Surrogate-model predictions

β-Si3N4, potassium replacing a silicon atom paired with a zirconium atom occupying a silicon site
functional: estimated HSE06
remark: shallow levels aren't counted
position of the -2/-3 level above the VBM: 2.77 eV

α-quartz SiO2 (P3221), magnesium in place of one silicon atom next to an extra, interstitial oxygen atom
functional: surrogate HSE06
remark: shallow levels aren't counted
location of ε(-2/-4) above the valence band edge: 5.87 eV

θ-Al2O3, nearest-neighbour configuration of the In_Al substitutional defect and a single Ga atom replacing Al
functional: surrogate HSE06
remark: shallow levels aren't counted
transition level above valence band (+1/0): 0.04 eV

Si2N2O (Cmc21), Ga on Si's site next to Mg on Si's site
functional: ML-HSE06
remark: shallow levels aren't counted
transition level above valence band (-1/-2): 2.11 eV

4H-SiC, nearest-neighbor pair of an extra, interstitial Cl atom and substitutional O on the C sublattice
functional: ML-estimated HSE06
remark: shallow levels aren't counted
(+1/-1) level measured from the valence band maximum: 2.94 eV

cubic BN, nearest-neighbour pair of Ta on the B sublattice and a single Ga atom replacing N
functional: surrogate HSE06
remark: shallow levels aren't counted
transition level for 0/-1 relative to the VBM: 4.69 eV

m-ZrO2, Mn at an interstitial site and Ca occupying one Zr site on neighbouring sites
functional: estimated HSE06
remark: shallow levels aren't counted
transition level above valence band (+3/+2): 0.2 eV

cubic Y2O3 (Ia-3), germanium atom occupying an yttrium site next to tungsten on the yttrium site
functional: estimated HSE06
remark: shallow levels aren't counted
transition level above valence band (0/-1): 4.51 eV